Estimates for ideal, clean interfaces

With surrogate r²SCAN+rVV10, we obtain for a LaCuO₃(112̄0)/VIr₃(110) junction a separation work of 3.88 J/m2.
With surrogate r²SCAN+rVV10, we obtain for a Pd₂Si(0001)/CaO₂(001) junction (remark: this method failed a lab check: work of separation) a separation work of 1.88 J/m2.
Calculations on the YB₂(101̄1)–CuAu(101) interface with surrogate r²SCAN+rVV10 (remark: this method has passed no lab check, and failed one on pairs that react) yield an ideal work of separation (W_sep) of 2.8 J/m2.
With surrogate r²SCAN+rVV10, we obtain for a HoMg(100)/AlP(100) junction (remark: this method failed a lab check: work of separation) a separation work of 3.16 J/m2.
With surrogate r²SCAN+rVV10, we obtain for a Pd₂Si(101̄0)/Y₄C₅(100) junction a separation work of 2.05 J/m2.
With surrogate r²SCAN+rVV10, we obtain for I41/amd YVO4(100) on P21/c NdCuS2(001) a separation work of 0.81 J/m2.
With surrogate r²SCAN+rVV10, we obtain for P63/mmc Ti3Al(0001) on P213 PtAl(110) a separation work of 4.16 J/m2.
Calculations on R-3m SrUO4(01-12) on R-3m YOF(0001) with surrogate r²SCAN+rVV10 yield a separation work of 1.12 J/m2.
With surrogate r²SCAN+rVV10, we obtain for Pm-3m FeCo(110) on Pm-3m Ni3Ge(100) a separation work of 4.61 J/m2.
With surrogate r²SCAN+rVV10, we obtain for a ZrN(100)/PdGe(101) junction a separation work of 1.99 J/m2.
Calculations on a RbAgO(110)/MgI₂(0001) junction with surrogate r²SCAN+rVV10 yield a separation work of 0.24 J/m2.
Calculations on a Na₃Sb(0001)/CaMg₂Sb₂(0001) junction with surrogate r²SCAN+rVV10 yield a separation work of 0.62 J/m2.
Calculations on a PrMg(100)/PbI₂(0001) [4H polytype] junction with surrogate r²SCAN+rVV10 (remark: this method failed a lab check: work of separation) yield a separation work of 1.13 J/m2.
Calculations on Fm-3m Ir(100) on I-42d CuInTe2(001) with surrogate r²SCAN+rVV10 (remark: this method failed a lab check: work of separation) yield a separation work of 3.33 J/m2.
Calculations on a Nb₄O₅(100)/Ti₅Si₄(101) junction with surrogate r²SCAN+rVV10 yield a separation work of 3.55 J/m2.
With surrogate r²SCAN+rVV10, we obtain for a Zr₃AlN(001)/PdTe(101̄0) junction a separation work of 2.5 J/m2.
Calculations on I-42d CuInSe2(101) on P-4m2 CdZnTe2(100) [zincblende (110)] with surrogate r²SCAN+rVV10 yield a separation work of 0.52 J/m2.
Calculations on a Pr(0001)/RbHoSe₂(101̄4) junction with surrogate r²SCAN+rVV10 (remark: this method failed a lab check: work of separation) yield a separation work of 1.17 J/m2.
Calculations on P6222 TaGe2(0001) on I4/mcm KInTe2(100) with surrogate r²SCAN+rVV10 (remark: this method failed a lab check: work of separation) yield a separation work of 1.11 J/m2.
Calculations on a V₃Sn(111)/SnSe₂(0001) junction with surrogate r²SCAN+rVV10 (remark: this method failed a lab check: work of separation) yield a separation work of 3.52 J/m2.
Calculations on Imm2 Cu2GeTe3(010) on Ibam SiSe2(110) with surrogate r²SCAN+rVV10 (remark: this method failed a lab check: work of separation) yield a separation work of 0.25 J/m2.
With surrogate r²SCAN+rVV10, we obtain for a PbS(100)/ZnF₂(100) junction a separation work of 0.41 J/m2.
With surrogate r²SCAN+rVV10, we obtain for a cubic La(100)/KI(100) junction (remark: this method failed a lab check: work of separation) a separation work of 0.36 J/m2.
Calculations on a SnSb₂Te₄(0001)/CeO₂(110) junction with surrogate r²SCAN+rVV10 yield a separation work of 0.39 J/m2.
Calculations on a SrMg(110)/ZnTiO₃(101̄4) junction with surrogate r²SCAN+rVV10 (remark: this method failed a lab check: work of separation) yield a separation work of 1.67 J/m2.
Calculations on P-3m1 Ta2C(01-11) on Ibam Ti6Ge5(010) with surrogate r²SCAN+rVV10 yield a separation work of 3.11 J/m2.
With surrogate r²SCAN+rVV10, we obtain for a hexagonal CdSe(101̄0)/BaS(100) junction a separation work of 0.57 J/m2.
With surrogate r²SCAN+rVV10, we obtain for a Tc(0001)/BAs(100) junction (remark: this method failed a lab check: work of separation) a separation work of 3.52 J/m2.
With surrogate r²SCAN+rVV10, we obtain for a MgSb₂O₆(001)/SrMg₂Bi₂(101̄1) junction a separation work of 1.97 J/m2.
With surrogate r²SCAN+rVV10, we obtain for a t-ZrO₂(001)/hexagonal BN(0001) junction a separation work of 0.33 J/m2.
With surrogate r²SCAN+rVV10, we obtain for a BaF₂(110)/CaCN₂(011̄2) junction a separation work of 0.57 J/m2.
With surrogate r²SCAN+rVV10, we obtain for a NbC(100)/SrGa₄(112) junction a separation work of 1.4 J/m2.